Machine-learning estimates, not calculations

SiC, Ru on interstitial sites [0], 3C
functional: estimated r2SCAN
hopping barrier for long-range diffusion: 2.14 eV

InGaZnO4 (space group P2/m), 0 state of Fe(i), ordered crystalline
functional: surrogate r2SCAN
energy barrier for diffusion (excluding formation): 0.51 eV

ZrO2, interstitial K in charge state +1, tetragonal
functional: surrogate HSE06
rate-limiting migration barrier: 1.59 eV